According to ML-r2SCAN meta-GGA, orthorhombic LaBS3 (Pna21) has a largest longitudinal g of 46 mV m/N.
According to ML-r²SCAN+rVV10 and r²SCAN, monoclinic Al2Ag2TeSe3 (C2) has a largest longitudinal g of 77 mV m/N.
At the ML-r2SCAN meta-GGA level, orthorhombic TaNa3Se2S2 (Cmm2) shows a largest longitudinal g of 145 mV m/N.
According to ML-r2SCAN meta-GGA, orthorhombic SnMgAsP (I212121) has a largest longitudinal g of 14 mV m/N.
At the ML-r²SCAN+rVV10 and r²SCAN level, cubic ZnCd3Se4 (P-43m) shows a largest longitudinal g of 48 mV m/N.
According to ML-r²SCAN+rVV10 and r²SCAN, tetragonal La2In3Si3Ag3Se15 (I-4) has a largest longitudinal g of 64 mV m/N.
At the ML-r2SCAN meta-GGA level, rhombohedral Al2Zn3Se6 (R3) shows a largest longitudinal g of 24 mV m/N.
According to ML-r²SCAN+rVV10 and r²SCAN, MgCdSn2P4 (I-4) has a largest longitudinal g of 13 mV m/N.
According to ML-r2SCAN meta-GGA, Sr3MgZr4O12 (Pm) has a largest longitudinal g of 10 mV m/N.
According to ML-r²SCAN+U and HSE06, rhombohedral Ni4Ac7Sr4IO18 (R3) has a largest longitudinal g of 27 mV m/N.
At the ML-PBEsol+U level, tetragonal TaCrPtO6 (P42nm) shows a largest longitudinal g of 8 mV m/N.
At the ML-r2SCAN meta-GGA level, Al2Zn3GaSi3N9 (Cc) shows a largest longitudinal g of 22 mV m/N.
At the ML-r²SCAN+U and HSE06 level, SrZnNiGaO5 (Pm) shows a largest longitudinal g of 60 mV m/N.
According to ML-r2SCAN meta-GGA, tetragonal Lu2VO8As (I-4m2) has a largest longitudinal g of 6 mV m/N.
At the ML-r²SCAN+rVV10 and r²SCAN level, DyAl2Cu2AgS6 (Cc) shows a largest longitudinal g of 65 mV m/N.
According to ML-r²SCAN+rVV10 and r²SCAN, triclinic PbAu2BaSe3S (P1) has a largest longitudinal g of 126 mV m/N.
According to ML-r2SCAN meta-GGA, rhombohedral ZrLa2SrO6 (R3) has a largest longitudinal g of 63 mV m/N.
According to ML-r2SCAN meta-GGA, cubic BiK3S3 (P213) has a largest longitudinal g of 32 mV m/N.
According to ML-r2SCAN meta-GGA, hexagonal AlCaY3S7 (P63) has a largest longitudinal g of 77 mV m/N.
According to ML-r2SCAN meta-GGA, tetragonal Ca2NaBO4 (I-42m) has a largest longitudinal g of 116 mV m/N.
According to ML-r²SCAN+rVV10 and r²SCAN, monoclinic InLiSeS (Cc) has a largest longitudinal g of 84 mV m/N.
According to ML-r²SCAN+U and HSE06, rhombohedral MgCuTiP3O12 (R3c) has a largest longitudinal g of 10 mV m/N.
According to ML-r²SCAN+U and HSE06, rhombohedral TaInMn2O6 (R3) has a largest longitudinal g of 39 mV m/N.
According to ML-r2SCAN meta-GGA, monoclinic K2Y2TeS3 (Cm) has a largest longitudinal g of 29 mV m/N.